## ZrGaPd₂W [P4/mbm]
ML-DFT (r2SCAN) results
plasma frequency: 4.0 eV

## Ti₂CoC [Cmcm]
ML-DFT (r2SCAN) results
plasma frequency: 2.6 eV

## MgZn₁₁Ga [C2/m]
ML-DFT (r2SCAN) results
plasma frequency: 6.7 eV

## La₂Mg₁₇ [Pc]
ML-DFT (r2SCAN) results
plasma energy in r2SCAN: 2.7 eV

## LaMnGe10 [Pmmm]
ML-DFT (r2SCAN) results
plasma frequency: 4.0 eV

## Sr₂Pd₄InSb₃ [P4̄m2]
ML-DFT (r2SCAN) results
plasma frequency: 4.5 eV

## Sc₂Mn₂Al₂Ag₃Au₄ [Pm]
ML-DFT (r2SCAN) results
plasma frequency: 3.3 eV

## Au(SeH)Se [C2/m]
ML-r2SCAN+rVV10 results
plasma frequency: 1.5 eV

## Sm₆Y₉Ni₃Ag₃₆Ir₂ [P4/mmm]
ML-DFT (r2SCAN) results
plasma frequency: 3.1 eV

## Ca₆Y₄Ge₂PdPt₈ [P4̄m2]
ML-DFT (r2SCAN) results
plasma frequency: 2.9 eV

## ScGe₄Ir₃Au₃ [P4̄2m]
ML-DFT (r2SCAN) results
plasma frequency: 3.5 eV

## Rb₂Au₁₂Sn₇ [P3̄]
ML-r2SCAN, from the Fermi surface results
mean plasma frequency: 3.5 eV

## Mn₄VSi₆Ni₃Pd₃ [C2/c]
ML-DFT (r2SCAN) results
plasma frequency: 2.1 eV

## YRh5P2 [Immm]
ML-DFT (r2SCAN) results
plasma frequency: 3.7 eV

## Y₂Pt₃PdSb₄ [P4̄m2]
ML-DFT (r2SCAN) results
plasma frequency: 3.8 eV

## DyFe₃GeIrPt₅ [Cmmm]
ML-DFT (r2SCAN) results
plasma frequency: 3.3 eV

## Ti₂RuZn₉ [P4/mmm]
ML-DFT (r2SCAN) results
plasma frequency: 3.3 eV

## Ba₂TaNb₄O₉ [P4/mmm]
ML-DFT (r2SCAN) results
plasma frequency: 3.0 eV

## Sr2Mn2Al9Sn8Pd2 [Cmcm]
ML-DFT (r2SCAN) results
plasma frequency: 2.8 eV

## MnAu6Ge [I4/mmm]
ML-DFT (r2SCAN) results
plasma frequency: 5.7 eV

## HfZr3Te3Pd2 [R3]
ML-DFT (r2SCAN) results
plasma frequency: 1.6 eV

## Zr₂V₃Ge₄ [P2₁/c]
ML-DFT (r2SCAN) results
plasma frequency: 2.3 eV

## Ti₂₇N₂₈ [Fm3̄m]
ML-DFT (r2SCAN) results
plasma frequency: 4.9 eV

## TmSc₂Ga₂Sn₂ [I4/m]
ML-DFT (r2SCAN) results
plasma frequency: 3.3 eV